{"compound": "C16H14N4O4", "space_group": "No. 2", "method": "ML-r²SCAN+rVV10", "splitting between the lowest and second-lowest conduction bands [eV]": 0.15}
{"compound": "AuH4NO4W", "space_group": "No. 82", "method": "ML-r²SCAN+rVV10", "splitting between the lowest and second-lowest conduction bands [eV]": 0.52}